Estimates, from a fitted model

Columns: ML-estimated energy gap [eV]; ML-estimated highest zone-centre phonon frequency [wavenumbers]
SrSb6Pd3W3Se19, 0.97 284
Zn0.32Mg0.68WO4, 4.08 924
Yb6Hg3Ni2Se14, 0.87 231
LiAlS2, 4.84 466
K2Zn(SnTe3)2, 1.06 221
KCaPS4 (Pnma), 3.74 576
EuAl2Te4, 1.87 337
GaN0.9997C0.0003, 3.37 688
Sr2.85Ba0.15Si2O5F4, 7.34 995
Sm2.92Lu0.08Ga5O12 (Ia-3d, #230), 4.72 762
Al2.12Co0.88O4, 3.95 777
LuBr3, 5.25 209
TmAlSiWO8, 4.09 1052
Na2In0.8Al1.2GeS6, 3.27 501
KTb2CuSe4, 1.62 203
S4Y2Zn, 2.78 359